Surrogate-model predictions

compound	method	work of separation per unit area [J m⁻²]
CsCuO(100) on a barium telluride (100) substrate	ML-predicted r2SCAN+rVV10	0.49